Surrogate-model predictions.

compound  symmetry  system  theory  formation energy [eV]
FeAs4Se8  P63/mmc  neutral Se vacancy, Se-rich  ML-r²SCAN+rVV10  0.81
monoclinic intermetallic Sc<sub>2</sub>Au<sub>3</sub>Sn  No. 12  neutral point defect Va<sub>Sc</sub>, in the scandium-rich limit  ML-r²SCAN  2.18
tetragonal neodymium titanium oxide (Nd<sub>2</sub>TiO<sub>2</sub>)  No. 139  neutral point defect Va<sub>Nd</sub>, in the neodymium-rich limit  ML-r²SCAN  2.69
monoclinic lithium iron oxide (Li<sub>3</sub>Fe<sub>2</sub>O<sub>5</sub>)  No. 9  neutral point defect Va<sub>O</sub>, in the oxygen-rich limit  ML-r²SCAN+U  2.12
tetragonal calcium zinc oxide (Ca<sub>4</sub>ZnO<sub>5</sub>)  No. 79  neutral point defect Va<sub>O</sub>, in the oxygen-rich limit  ML-r²SCAN  5.67
rhombohedral AlIn<sub>7</sub>Ge<sub>8</sub>Te<sub>21</sub>O<sub>3</sub>  No. 146  neutral point defect Va<sub>Ge</sub>, in the germanium-rich limit  ML-r²SCAN+rVV10  1.36
Cs3W2N5  P-3m1  neutral N vacancy, N-rich  ML-r²SCAN  2.62
PtIrCsSi2  I-4m2  neutral vacant Pt site (Vac_Pt), in the platinum-rich limit  ML-r²SCAN  2.92
Sc5Se6S2  P21  neutral S vacancy, S-rich  ML-r²SCAN  2.83
cubic indium beryllium nitride (In<sub>3</sub>Be<sub>3</sub>N)  No. 227  neutral point defect Va<sub>Be</sub>, in the beryllium-rich limit  ML-r²SCAN  0.01
HfIrPdAl  F-43m  neutral Ir vacancy, Ir-rich  ML-r²SCAN  1.77
triclinic Y<sub>2</sub>Sc<sub>3</sub>Ge<sub>3</sub>N<sub>5</sub>  No. 2  neutral point defect Va<sub>Ge</sub>, in the germanium-rich limit  ML-r²SCAN  0.68
orthorhombic aluminum oxide (Al<sub>7</sub>O<sub>9</sub>)  No. 47  neutral point defect Va<sub>O</sub>, in the oxygen-rich limit  ML-r²SCAN  5.90
orthorhombic intermetallic LiSc<sub>2</sub>Rh<sub>3</sub>  No. 63  neutral point defect Va<sub>Rh</sub>, in the rhodium-rich limit  ML-r²SCAN  1.38
rhombohedral intermetallic YGaNi<sub>3</sub>Au<sub>3</sub>  No. 160  neutral point defect Va<sub>Y</sub>, in the yttrium-rich limit  ML-r²SCAN  3.66
trigonal indium titanium nitride (InTi<sub>4</sub>N<sub>5</sub>)  No. 164  neutral point defect Va<sub>N</sub>, in the nitrogen-rich limit  ML-r²SCAN  2.09
AuBr3  P21/c  neutral Br vacancy, Br-rich  ML-r²SCAN+rVV10  1.16
hexagonal intermetallic Zr<sub>3</sub>Fe<sub>2</sub>Ga<sub>3</sub>  No. 193  neutral point defect Va<sub>Fe</sub>, in the iron-rich limit  ML-r²SCAN  1.20
tetragonal barium hafnium titanium oxide (Ba<sub>8</sub>HfTi<sub>7</sub>O<sub>24</sub>)  No. 107  neutral point defect Va<sub>Hf</sub>, in the hafnium-rich limit  ML-r²SCAN  14.89
orthorhombic erbium tantalum arsenide (ErTa<sub>2</sub>As<sub>4</sub>)  No. 63  neutral point defect Va<sub>As</sub>, in the arsenic-rich limit  ML-r²SCAN  2.15
tetragonal intermetallic Th<sub>2</sub>Ru  No. 140  neutral point defect Va<sub>Ru</sub>, in the ruthenium-rich limit  ML-r²SCAN  2.07
monoclinic BaZn<sub>3</sub>PO<sub>4</sub>F<sub>5</sub>  No. 15  neutral point defect Va<sub>F</sub>, in the fluorine-rich limit  ML-r²SCAN  5.45
trigonal CaCl<sub>2</sub>O<sub>2</sub>  No. 164  neutral point defect Va<sub>Cl</sub>, in the chlorine-rich limit  ML-r²SCAN+rVV10  0.89
orthorhombic yttrium indium nitride (Y<sub>2</sub>InN<sub>3</sub>)  No. 62  neutral point defect Va<sub>N</sub>, in the nitrogen-rich limit  ML-r²SCAN  1.73
trigonal CsLa(SeO<sub>4</sub>)<sub>2</sub>  No. 147  neutral point defect Va<sub>Se</sub>, in the selenium-rich limit  ML-r²SCAN  6.22
monoclinic sodium cadmium oxide (Na<sub>4</sub>CdO<sub>3</sub>)  No. 9  neutral point defect Va<sub>O</sub>, in the oxygen-rich limit  ML-r²SCAN+U  3.28
Ho2IrZn3  Cm  neutral Zn vacancy, Zn-rich  ML-r²SCAN  1.25
BeCo3Ge2  P-3m1  neutral Co vacancy, Co-rich  ML-r²SCAN  -0.02
Ca3MnO6  R-3  neutral Ca vacancy, Ca-rich  ML-r²SCAN  8.69
hexagonal Sc<sub>8</sub>P<sub>3</sub>N  No. 186  neutral point defect Va<sub>N</sub>, in the nitrogen-rich limit  ML-r²SCAN  4.57
rhombohedral potassium indium telluride (KInTe<sub>2</sub>)  No. 166  neutral point defect Va<sub>Te</sub>, in the tellurium-rich limit  ML-r²SCAN+rVV10  1.99
tetragonal beryllium manganese oxide (BeMnO<sub>2</sub>)  No. 122  neutral point defect Va<sub>O</sub>, in the oxygen-rich limit  ML-r²SCAN  6.07